At the ML-r2SCAN level, Cs4MoO2N2 (P-1) shows a shear wave velocity of 1.39 km s⁻¹.
At the ML-r2SCAN level, Y2Ag3Ge2 (C2/m) shows a shear wave velocity of 2.40 km s⁻¹.